Calculated results with some random noise added

Q: What does approximate HSE06 give for Ge on Si's site next to Hf on Si's site in α-quartz SiO2?
A: The complex binding energy with E_F at the conduction band's bottom is 0.09 eV.